# Machine-learning estimates (not simulated directly)

[ML-r2SCAN+rVV10] PtSbF7 (Cmme): G = 11.3 GPa
[ML-r2SCAN+rVV10] amorphous P50Si31Zn19 oxide (remark: a learned potential made the glass): ρ = 2.72 g/cm^3
[an ML model of a dielectric-dependent hybrid + spin-orbit coupling] LaGa0.75Sc0.25O3/CaZrO3 on KTaO3(001) (remark: this method failed a lab check): conduction band step from LaGa0.75Sc0.25O3 to CaZrO3 = -0.62 eV
[ML-r2SCAN+rVV10 with HSE06 band edges] TlAsS2(001) [P2_1/c] on top of InN(11-20) [P6_3mc]: valence band step from InN to TlAsS2 = 0.51 eV
[ML-r2SCAN+rVV10 with HSE06 band edges] CaGeN2(100) [I-42d] covered by Ti2AlN(0001) [P6_3/mmc] (remark: this method failed a lab check): n-type Schottky barrier height = 1.76 eV
[ML-r2SCAN meta-GGA] ZrSiAl (P2_1): estimated energy gap = 0.00 eV
[ML-r2SCAN meta-GGA] LaPtIn (P-62m): room-temperature resistivity = 65 μΩ cm
[ML-r2SCAN+rVV10 with HSE06 band edges] BaTiO3(100) [Amm2] covered by PtSn(10-10) [P6_3/mmc] (remark: this method failed a lab check): n-type Schottky barrier height = 0.21 eV